Machine-learning estimates, not calculations

When a Sb–Sn defect pair ($\mathrm{Sb_{Si}}$–$\mathrm{Sn_{C}}$) in zincblende carborundum is calculated with ML-predicted HSE06 (remark: shallow levels aren't counted), the E(+/2+) - E$_{VBM}$ is 0.31 eV.